Learned estimates of DFT results for materials that may not exist (not first-principles results)

ML-r²SCAN with HSE06 band edges gives Pm on In's site in CuZn3InS5 (P1) (in the growth that favours it most) (remark: further charges may be stable) a formation energy with Fermi level at valence band top (charge 0) of 1.13 eV.
ML-r²SCAN+rVV10 with HSE06 band edges gives interstitial Cs in RbCsTe (Pnma) (in the growth that favours it most) (remark: further charges may be stable) a formation energy with Fermi level at valence band top (charge 0) of 1.64 eV.
ML-r²SCAN with HSE06 band edges predicts that the oxygen self-interstitial (O_i) in α-La2W2O9 (growth conditions giving the lowest defect formation energy) (remark: further charges may be stable) has a formation energy with Fermi level at valence band top (charge 0) of 2.10 eV.
ML-r²SCAN with HSE06 band edges gives a germanium-for-nitrogen substitution (Ge_N) in trigonal BaMg2N2 (P-3m1) (growth conditions giving the lowest defect formation energy) (remark: further charges may be stable) a formation energy with Fermi level at valence band top (charge 0) of 4.16 eV.
ML-r²SCAN+rVV10 with HSE06 band edges gives interstitial H in BaAg2SnSeS3 (P1) (in the growth that favours it most) (remark: further charges may be stable) a formation energy with Fermi level at valence band top (charge 0) of 2.03 eV.
ML-r²SCAN+rVV10 with HSE06 band edges predicts that a cadmium antisite on the zinc site (Cd_Zn) in orthorhombic Zn2Cd6TeSe10 (Cmm2) (growth conditions giving the lowest defect formation energy) (remark: further charges may be stable) has a formation energy with Fermi level at valence band top (charge 0) of -0.06 eV.
ML-r²SCAN with HSE06 band edges gives the oxygen self-interstitial (O_i) in monoclinic B4TiO8 (C2/m) (growth conditions giving the lowest defect formation energy) (remark: further charges may be stable) a formation energy with Fermi level at valence band top (charge 0) of 3.46 eV.
ML-r²SCAN+rVV10 with HSE06 band edges predicts that an aluminum-for-zinc substitution (Al_Zn) in monoclinic ZnGaAgAs2Se6 (Cm) (growth conditions giving the lowest defect formation energy) (remark: further charges may be stable) has a formation energy with Fermi level at valence band top (charge 0) of 1.07 eV.
ML-r²SCAN with HSE06 band edges gives N on O's site in LiBO2 (I-42d) (in the growth that favours it most) (remark: further charges may be stable) a formation energy with Fermi level at valence band top (charge 0) of 2.68 eV.
ML-r²SCAN+rVV10 with HSE06 band edges gives an iodine-for-tellurium substitution (I_Te) in monoclinic Ag2BeGeTe2Se2 (C2) (growth conditions giving the lowest defect formation energy) (remark: further charges may be stable) a formation energy with Fermi level at valence band top (charge 0) of 1.61 eV.
ML-r²SCAN with HSE06 band edges gives a nitrogen-for-oxygen substitution (N_O) in monoclinic Ba3Sr2CaO6 (P21/c) (growth conditions giving the lowest defect formation energy) (remark: further charges may be stable) a formation energy with Fermi level at valence band top (charge 0) of 1.26 eV.
ML-r²SCAN+rVV10 with HSE06 band edges gives a nitrogen-for-sulfur substitution (N_S) in tetragonal GeS2 (P42/nmc) (growth conditions giving the lowest defect formation energy) (remark: further charges may be stable) a formation energy with Fermi level at valence band top (charge 0) of 2.75 eV.
ML-r²SCAN with HSE06 band edges gives an aluminum-for-silicon substitution (Al_Si) in orthorhombic Sr2Si (Pnma) (growth conditions giving the lowest defect formation energy) (remark: further charges may be stable) a formation energy with Fermi level at valence band top (charge 0) of 0.52 eV.
ML-r²SCAN+rVV10 with HSE06 band edges gives a gallium antisite on the cadmium site (Ga_Cd) in tetragonal LiCd2GaSe4 (I-42m) (growth conditions giving the lowest defect formation energy) (remark: further charges may be stable) a formation energy with Fermi level at valence band top (charge 0) of 0.90 eV.
ML-r²SCAN with HSE06 band edges predicts that an interstitial copper atom (Cu_i) in orthorhombic RuGa2 (Fddd) (growth conditions giving the lowest defect formation energy) (remark: further charges may be stable) has a formation energy with Fermi level at valence band top (charge 0) of 2.26 eV.
ML-r²SCAN with HSE06 band edges gives a bromine-for-oxygen substitution (Br_O) in rhombohedral ZnInGaO4 (R3m) (growth conditions giving the lowest defect formation energy) (remark: further charges may be stable) a formation energy with Fermi level at valence band top (charge 0) of 2.25 eV.
ML-r²SCAN+rVV10 with HSE06 band edges gives a silicon-for-gallium substitution (Si_Ga) in orthorhombic ordered Ga0.2Al0.8Sb (Imm2) (growth conditions giving the lowest defect formation energy) (remark: further charges may be stable) a formation energy with Fermi level at valence band top (charge 0) of 1.42 eV.
ML-r²SCAN with HSE06 band edges predicts that a molybdenum-for-lithium substitution (Mo_Li) in tetragonal FrLiMnS2 (I-4m2) (growth conditions giving the lowest defect formation energy) (remark: further charges may be stable) has a formation energy with Fermi level at valence band top (charge 0) of 2.76 eV.
ML-r²SCAN with HSE06 band edges predicts that Mn on Ba's site in Ba3MnTa2O9 (P-3m1) (in the growth that favours it most) (remark: further charges may be stable) has a formation energy with Fermi level at valence band top (charge 0) of 1.31 eV.
ML-r²SCAN with HSE06 band edges gives Cd on Ca's site in Ca3MgO4 (Cmmm) (in the growth that favours it most) (remark: further charges may be stable) a formation energy with Fermi level at valence band top (charge 0) of 0.13 eV.
ML-r²SCAN with HSE06 band edges predicts that a sulfur antisite on the copper site (S_Cu) in tetragonal MgCuS2 (P-4m2) (growth conditions giving the lowest defect formation energy) (remark: further charges may be stable) has a formation energy with Fermi level at valence band top (charge 0) of 1.74 eV.
ML-r²SCAN+rVV10 with HSE06 band edges gives a fluorine-for-sulfur substitution (F_S) in monoclinic Ag2CdSiSe3S (Cm) (growth conditions giving the lowest defect formation energy) (remark: further charges may be stable) a formation energy with Fermi level at valence band top (charge 0) of 1.86 eV.
ML-r²SCAN with HSE06 band edges predicts that an yttrium monovacancy (V_Y) in monoclinic Y3ONS2 (C2/m) (growth conditions giving the lowest defect formation energy) (remark: further charges may be stable) has a formation energy with Fermi level at valence band top (charge 0) of 5.83 eV.
ML-r²SCAN with HSE06 band edges gives a fluorine-for-oxygen substitution (F_O) in rhombohedral Zn3InGaO6 (R3m) (growth conditions giving the lowest defect formation energy) (remark: further charges may be stable) a formation energy with Fermi level at valence band top (charge 0) of 0.45 eV.
ML-r²SCAN with HSE06 band edges gives a gadolinium-for-barium substitution (Gd_Ba) in monoclinic BaSn2O3 (C2/c) (growth conditions giving the lowest defect formation energy) (remark: further charges may be stable) a formation energy with Fermi level at valence band top (charge 0) of 1.41 eV.
ML-r²SCAN+rVV10 with HSE06 band edges predicts that a carbon-for-nitrogen substitution (C_N) in tetragonal ThNBr (P4/nmm) (growth conditions giving the lowest defect formation energy) (remark: further charges may be stable) has a formation energy with Fermi level at valence band top (charge 0) of 1.59 eV.
ML-r²SCAN+rVV10 with HSE06 band edges gives a tellurium monovacancy (V_Te) in tetragonal MgGa2Te4 (I-4) (growth conditions giving the lowest defect formation energy) (remark: further charges may be stable) a formation energy with Fermi level at valence band top (charge 0) of 2.01 eV.
ML-r²SCAN with HSE06 band edges predicts that a boron-for-silicon substitution (B_Si) in hexagonal BaSi4O9 (P-6c2) (growth conditions giving the lowest defect formation energy) (remark: further charges may be stable) has a formation energy with Fermi level at valence band top (charge 0) of 1.82 eV.
ML-r²SCAN+rVV10 with HSE06 band edges predicts that O vacancy in Cu2WO4 (I-42m) (in the growth that favours it most) (remark: further charges may be stable) has a formation energy with Fermi level at valence band top (charge 0) of 2.78 eV.
ML-r²SCAN with HSE06 band edges predicts that the oxygen self-interstitial (O_i) in orthorhombic Lu2WO6 (P212121) (growth conditions giving the lowest defect formation energy) (remark: further charges may be stable) has a formation energy with Fermi level at valence band top (charge 0) of 2.31 eV.
ML-r²SCAN with HSE06 band edges predicts that a magnesium-for-oxygen substitution (Mg_O) in monoclinic Al2Ge2O7 (C2/c) (growth conditions giving the lowest defect formation energy) (remark: further charges may be stable) has a formation energy with Fermi level at valence band top (charge 0) of 4.16 eV.
ML-r²SCAN+rVV10 with HSE06 band edges gives N on S's site in BS2 (P21/c) (in the growth that favours it most) (remark: further charges may be stable) a formation energy with Fermi level at valence band top (charge 0) of 2.63 eV.